ML-DFT (r2SCAN) predicts that orthorhombic Au3Yb (No. 59) has a −ε1/ε2 at 633 nm of 0.8.
ML-DFT (r2SCAN) predicts that tetragonal InPt9Ta2 (No. 123) has an ε2^inter(2 eV) of 31.
ML-DFT (r2SCAN) gives hexagonal Nb3NiPa2C6 (No. 193) a cell volume per atom of 12 Å³ per atom.
ML-DFT (r2SCAN) gives monoclinic Sr2MnF6 (No. 14) (at 300 kelvin) a heat-carrier mean free path (median) of 12 nm.
ML-DFT (r2SCAN) gives VIr5Rh4 (Amm2) an elastic constant C11 of 599 GPa.
ML-DFT (r2SCAN) predicts that orthorhombic Pd4Mg4Sc3 (No. 71) has an ε1 at 633 nm of -11.
ML-DFT (r2SCAN) gives tetragonal Fe2ZnSi2 (No. 139) a maximum spin moment within an atomic sphere of 1.4 Bohr magnetons.
ML-r2SCAN+rVV10 predicts that Fr2GeCl6 (Fm-3m) has a density-of-states mass of conduction electrons of 0.6 m_0.
ML-DFT (r2SCAN) gives monoclinic VDy2LiO6 (No. 14) (at 300 kelvin) a median phonon lifetime (heat-carrying modes) of 8 ps.
ML-r2SCAN+rVV10 predicts that cubic TlAs3 (No. 229) has a modulus of elasticity in tension of 44 GPa.
ML-DFT (r2SCAN) gives monoclinic MnIn4O8 (No. 12) (at 300 kelvin) a v_median of heat-carrying phonons of 3.0 km/s.
ML-r2SCAN+rVV10 predicts that orthorhombic Sn4Nd2SrTe2Se6 (No. 31) has an elastic constant C11 of 82 GPa.
ML-DFT (r2SCAN) predicts that orthorhombic RuIr2Ce3Sr6O18 (No. 19) has a ρ of 6.7 g/cm3.
ML-r2SCAN+rVV10 gives rhombohedral Ta2HgS4 (No. 155) a max. plasma freq. of 3.1 eV.
ML-DFT (r2SCAN) predicts that LaNiN3 (P63) has a modulus of elasticity in tension of 86 GPa.
ML-DFT (r2SCAN) gives orthorhombic HfAuLiSe3 (No. 63) a F_vib(50 K) of 24 meV atom⁻¹.